Estimates for ideal, clean interfaces

cubic LaRu$_2$(111)/α-B$_6$O(0001) interface / surrogate r²SCAN+rVV10 (remark: this method failed a lab check: work of separation) / separation work: 4.02 J/m2
cubic Mo$_3$Si(100)/cubic BaO(100) interface / surrogate r²SCAN+rVV10 (remark: this method failed a lab check: work of separation) / separation work: 1.6 J/m2